crystal, symmetry, system, method, remark, result
Cs3MnNb2Sb2O12, P-1, (001) surface, ML-RPBE, -, Ead of O using RPBE 2.2 eV
cubic ZrO2(111) with a hexagonal TaS2(0001) overlayer, -, -, ML-r2SCAN+rVV10, this method failed a lab check, work of separation 0.4 J/m²
Cr(110)/MnP-structured PtSi(210), -, -, ML-r2SCAN+rVV10, this method failed a lab check, work of separation 3.5 J/m²
FeSi3, P2/m, (10-2) surface, ML-r²SCAN, -, E_surf 1.5 J/m²